Estimates for ideal, clean interfaces

[estimated r2SCAN+rVV10] AlPO4 (0001) (P3121) with a Tm2O2S (0001) (P-3m1) overlayer: work of separation = 1.45 J/m²
[estimated r2SCAN+rVV10] MoB (001) (I41/amd) with a NbRh3 (110) (Pm-3m) overlayer: work of separation = 4.78 J/m²
[estimated r2SCAN+rVV10] PbTiO3 (100) (P4mm) with a SrZn2As2 (10-11) (P-3m1) overlayer: work of separation = 1.12 J/m²
[estimated r2SCAN+rVV10] V (110) on a W2B (101) (CuAl2 structure) substrate (remark: this method has passed no lab check, and failed one on pairs that react): work of separation = 5.65 J/m²
[estimated r2SCAN+rVV10] La (001) on a ZrN (110) (rock salt structure) substrate (remark: this method has passed no lab check, and failed one on pairs that react): work of separation = 2.85 J/m²
[estimated r2SCAN+rVV10] Nb3B2 (110) (P4/mbm) with an InTe (100) (Fm-3m) overlayer: work of separation = 2.55 J/m²
[estimated r2SCAN+rVV10] Fe(110) on SiC(110) (zinc blende structure) (remark: this method failed its lab check): work of separation = 3.86 J/m²
[estimated r2SCAN+rVV10] Y2C3 (100) (I-43d) with a Cu3Au (100) (Pm-3m) overlayer: work of separation = 2.16 J/m²
[estimated r2SCAN+rVV10] Fm-3m Li3Sb(100) on I4/mmm Na4OI2(001): work of separation = 0.47 J/m²
[estimated r2SCAN+rVV10] ZrMo2 (100) (Fd-3m) with a Hf5Te4 (110) (I4/m) overlayer: work of separation = 2.26 J/m²
[estimated r2SCAN+rVV10] SiTe2 (01-11) (P-3m1) with a Bi3Se4 (0001) (R-3m) overlayer: work of separation = 0.2 J/m²
[estimated r2SCAN+rVV10] Pr2O2Te (103) (I4/mmm) with a Mo3B2 (201) (P4/mbm) overlayer (remark: this method failed a lab check: work of separation): work of separation = 1.73 J/m²
[estimated r2SCAN+rVV10] Nb3Au (100) (Pm-3n) with a TiSi2 (010) (Cmcm) overlayer: work of separation = 4.63 J/m²
[estimated r2SCAN+rVV10] Fd-3m C(110) on Pna21 ZnGeN2(010): work of separation = 2.42 J/m²
[estimated r2SCAN+rVV10] AlGaAs2 (100) (P-4m2) [zincblende (110)] with a ZrRu (110) (Pm-3m) overlayer (remark: this method failed a lab check: work of separation): work of separation = 2.73 J/m²
[estimated r2SCAN+rVV10] I4/mcm Cr5B3(101) on Fm-3m KH(110) (remark: this method failed a lab check: work of separation): work of separation = 1.34 J/m²
[estimated r2SCAN+rVV10] Ir (001) on a Nb2C (0001) (anti-CdI2 structure) substrate (remark: this method has passed no lab check, and failed one on pairs that react): work of separation = 6.98 J/m²
[estimated r2SCAN+rVV10] SiO2 (100) (P41212) with a Nb2Se3 (10-1) (P21/m) overlayer (remark: this method failed a lab check: work of separation): work of separation = 1.14 J/m²
[estimated r2SCAN+rVV10] CuPN2 (100) (I-42d) with a CoAl (111) (Pm-3m) overlayer (remark: this method failed a lab check: work of separation): work of separation = 3.39 J/m²
[estimated r2SCAN+rVV10] Pa-3 PdSb2(110) on I4/mmm WSi2(001): work of separation = 2.2 J/m²
[estimated r2SCAN+rVV10] CaSO4 (100) (Cmcm) with a HgCdO2 (100) (C2/m) overlayer: work of separation = 0.81 J/m²
[estimated r2SCAN+rVV10] VTc (110) (Pm-3m) with a ScB12 (110) (Fm-3m) overlayer: work of separation = 5.46 J/m²
[estimated r2SCAN+rVV10] GeO2 (10-10) (P3121) with a Rb2S (111) (Fm-3m) overlayer: work of separation = 0.79 J/m²
[estimated r2SCAN+rVV10] Co (0001) on a TaSi2 (10−11) (C40 structure) substrate (remark: this method has passed no lab check, and failed one on pairs that react): work of separation = 3.91 J/m²
[estimated r2SCAN+rVV10] Sr4P2O (001) (I4/mmm) with a TaNi2 (001) (I4/mmm) overlayer (remark: this method failed a lab check: work of separation): work of separation = 1.74 J/m²
[estimated r2SCAN+rVV10] RbDyO2 (10-11) (R-3m) with a Co2MnSi (111) (Fm-3m) overlayer (remark: this method failed a lab check: work of separation): work of separation = 1.15 J/m²
[estimated r2SCAN+rVV10] PtF4 (100) (Fdd2) with a MoO2 (100) (P21/c) overlayer (remark: this method failed a lab check: work of separation): work of separation = 2.94 J/m²
[estimated r2SCAN+rVV10] TaN (10-11) (P-62m) with a Nb3Au (100) (Pm-3n) overlayer: work of separation = 3.95 J/m²
[estimated r2SCAN+rVV10] F-43m BP(110) on Pnnm CaBr2(010): work of separation = 0.53 J/m²
[estimated r2SCAN+rVV10] K2Pt (110) (Fm-3m) with a PrB6 (111) (Pm-3m) overlayer (remark: this method failed a lab check: work of separation): work of separation = 1.04 J/m²
[estimated r2SCAN+rVV10] Cmcm ZrSi(001) on Immm Nb3B4(001): work of separation = 3.36 J/m²
[estimated r2SCAN+rVV10] SrGa2Te4 (110) (Cccm) with a MoSi2 (110) (I4/mmm) overlayer (remark: this method failed a lab check: work of separation): work of separation = 1.25 J/m²